Crystal  Space group  Functional  Remark  Result
orthorhombic LaUSe6  Amm2, no. 38  ML-r2SCAN+U+rVV10  -  predicted band gap 0.0 eV
interface of Cd0.75Zn0.25Se with Ga0.25In0.75As on InP(001)  -  ML-HSE06 + spin-orbit coupling  this method failed a lab check  hole barrier from the first layer into the second -0.8 eV
monolayer Sb2Te3 on Os(10-10)  -  ML-r2SCAN+rVV10  -  unrelaxed work of separation 3.4 J/m²
orthorhombic MgGe26S27  Amm2, no. 38  ML-r2SCANh  -  formation energy -0.3 eV per atom